# Surrogate-model predictions for possibly hypothetical materials (not calculations)

ML-r2SCAN+rVV10 predicts that Ca (111) in contact with RuB2 (110) (remark: this method failed a lab check) has a work of separation (WoS) of 2.86 J/m2. ML-r2SCAN+rVV10 gives Pb (111) in contact with SnO2 (110) (remark: this method failed a lab check) a work of separation (WoS) of 1.06 J/m2. ML-r2SCAN+rVV10 predicts that NiAl(110) on CaO(110) (rock salt structure) (remark: this method failed a lab check) has a work of separation (WoS) of 1.72 J/m2. ML-r2SCAN+rVV10 gives AgMg (110) in contact with Nb-terminated NbB2 (0001) (remark: this method failed a lab check) a work of separation (WoS) of 3.15 J/m2. ML-r2SCAN+rVV10 predicts that W (110) in contact with Y2O3 (110) (remark: this method failed a lab check) has a work of separation (WoS) of 1.60 J/m2. ML-r2SCAN+rVV10 gives Ag (001) in contact with BaWO4 (001) (remark: this method failed a lab check) a work of separation (WoS) of 0.49 J/m2. ML-r2SCAN+rVV10 gives Ba (110) in contact with Ta2C (01−12) (remark: this method failed a lab check) a work of separation (WoS) of 1.83 J/m2. ML-r2SCAN+rVV10 predicts that Ni(001) on WO3(010) (monoclinic tungsten trioxide structure) (remark: this method failed a lab check) has a work of separation (WoS) of 1.12 J/m2. ML-r2SCAN+rVV10 predicts that Cr (110) in contact with ZnWO4 (010) (remark: this method failed a lab check) has a work of separation (WoS) of 1.83 J/m2. ML-r2SCAN+rVV10 gives Zn (0001) in contact with Pt2Si (112) (remark: this method failed a lab check) a work of separation (WoS) of 2.08 J/m2. ML-r2SCAN+rVV10 gives Mo (110) in contact with TaN-terminated ε-TaN-structured TaN (11−21) (remark: this method failed a lab check) a work of separation (WoS) of 3.89 J/m2. ML-r2SCAN+rVV10 gives Ce (111) in contact with B-terminated TaB2 (0001) (remark: this method failed a lab check) a work of separation (WoS) of 4.32 J/m2. ML-r2SCAN+rVV10 predicts that Pd(111) on KCl(110) (rock salt structure) (remark: this method failed a lab check) has a work of separation (WoS) of 0.61 J/m2. ML-r2SCAN+rVV10 gives Pt (111) in contact with YSi (111) (remark: this method failed a lab check) a work of separation (WoS) of 4.16 J/m2. ML-r2SCAN+rVV10 predicts that CoAl (110) in contact with WO2 (111) (remark: this method failed a lab check) has a work of separation (WoS) of 2.00 J/m2. ML-r2SCAN+rVV10 predicts that Cu3Au(111) on MgGa2O4(001) (spinel structure) (remark: this method failed a lab check) has a work of separation (WoS) of 0.82 J/m2. ML-r2SCAN+rVV10 gives Sr (001) in contact with CaTiO3 (001) (remark: this method failed a lab check) a work of separation (WoS) of 1.33 J/m2. ML-r2SCAN+rVV10 predicts that Ir (001) in contact with Zr-terminated ZrB2 (0001) (remark: this method failed a lab check) has a work of separation (WoS) of 6.38 J/m2. ML-r2SCAN+rVV10 gives Au (111) in contact with CaTiO3 (100) (remark: this method failed a lab check) a work of separation (WoS) of 0.70 J/m2. ML-r2SCAN+rVV10 predicts that Al (111) in contact with α-cristobalite-structured SiO2 (111) (remark: this method failed a lab check) has a work of separation (WoS) of 0.58 J/m2. ML-r2SCAN+rVV10 predicts that Pd (111) in contact with Pd2Si (11−21) (remark: this method failed a lab check) has a work of separation (WoS) of 3.64 J/m2. ML-r2SCAN+rVV10 predicts that CuAu (101) in contact with rock salt-structured TaN (110) (remark: this method failed a lab check) has a work of separation (WoS) of 3.05 J/m2. ML-r2SCAN+rVV10 predicts that Be(0001) on MoC(10−10) (tungsten carbide structure) (remark: this method failed a lab check) has a work of separation (WoS) of 3.92 J/m2. ML-r2SCAN+rVV10 gives Nb(110) on Sr-ended SrZrO3(010) (orthorhombic perovskite structure) (remark: this method failed a lab check) a work of separation (WoS) of 1.25 J/m2.